Estimated by a model fitted to DFT

[ML-predicted HSE06] monoclinic HfO2 [P21/c], Zr_Hf-H_i complex: binding energy, neutral complex from neutral partners = 0.21 eV